# Predictions of a model fitted to DFT

ML-r2SCAN+rVV10 run on HfS2 (0001) grown on ScGe (111) (remark: this method failed a lab check) finished: work of separation = 0.70 J/m²